Machine-learning estimates, not calculations

| formula | symmetry | system | method | result |
|---|---|---|---|---|
| Cu2O | Pn-3m | As in place of one O atom next to the O vacancy | ML-estimated HSE06 | complex binding energy with E_F at the valence band's top 0.55 eV |
| wurtzite AlN | - | complex of Y occupying one Al site and one C atom in an interstitial position at nearest-neighbour separation | ML-estimated HSE06 | defect-pair binding energy for Y_Al(0) + C_i(-1) → Y_Al–C_i(-1) 0.74 eV |